Estimated by a model fitted to DFT

formula  system  method  pair binding energy for a Fermi level at mid-gap [eV]
4H-SiC  Ti in place of one Si atom beside an O atom occupying a Si site  ML-predicted HSE06  0.69